Read every value below as a machine-learned estimate of what the stated method would give, not as a calculation or measurement. Some random noise has been added.

For the trap binding energy (last interstitial only, all species neutral, positive if trapped) of the Ru_i defect attached to the InV cluster in diamond-cubic germanium (Fd-3m, No. 227), ML-estimated HSE06 hybrid DFT yields 2.7 eV.
What does ML-estimated HSE06 hybrid DFT give for the E_bind for neutral defects (energy cost of separating the pair) of a nearest-neighbor Ti_Si–Zr_i pair in Si-I? 1.5 eV.
With exchange and correlation described by ML-estimated HSE06 hybrid DFT, the pair binding energy for neutral defects (> 0 is attractive) for the copper-tungsten pair (Cu_Si–W_Ge) in zinc-blende SiGe (F-43m, an ordered alloy) is 0.9 eV.
We report the ML-estimated HSE06 hybrid DFT E$_b$ (neutral pair from neutral constituents, > 0 is attractive) for a Ru substitutional complexed with N at an interstitial site in α-Ge as 1.7 eV.
Note that the ML-estimated HSE06 hybrid DFT association energy (neutral pair from neutral constituents, energy cost of separating the pair) for a complex of ruthenium replacing silicon and an interstitial nickel atom in zinc-blende SiGe (an ordered alloy) is 1.68 eV.
The ML-estimated HSE06 hybrid DFT prediction for the interstitial binding energy (relative to the existing neutral cluster and a distant neutral interstitial, positive if bound) of ruthenium at an interstitial site held at a complex of one vacancy and one Ga on adjoining lattice sites in Si-I is 4.0 eV.
With exchange and correlation described by ML-estimated HSE06 hybrid DFT, the vacancy-dopant cluster binding energy (amount by which the neutral cluster lies below all its isolated neutral parts) for a complex of one vacancy and four N on adjoining lattice sites in α-Ge is 7.3 eV.
System: a Mg–Zn defect pair (Mg_{Ge}–Zn_{Ge}) in zinc-blende Si₀.₅Ge₀.₅ (an ordered alloy); functional: ML-estimated HSE06 hybrid DFT; binding energy Eb (neutral defects, energy cost of separating the pair): 0.7 eV.
According to ML-estimated HSE06 hybrid DFT, the cumulative binding energy for the dopant-decorated vacancy Te2AsV in diamond cubic Si (Fd3̄m, no. 227) (remark: all defects neutral) equals 7.4 eV.
For a pair made of hydrogen incorporated on the germanium sublattice and zirconium incorporated on the germanium sublattice (HGe–ZrGe) in zinc-blende Si0.5Ge0.5 (ordered alloy structure), we find the ML-estimated HSE06 hybrid DFT pairing energy (energy released on pairing) for neutral pair from neutral constituents to be 2.1 eV.
